These calculated values have been blurred a little, so none is exact

| Compound | Case | Functional | Energy of the +1/0 transition above the valence band top [eV] |
|---|---|---|---|
| beta-Si3N4 | P replacing a Si atom paired with interstitial O | approximate HSE06 | 1.75 |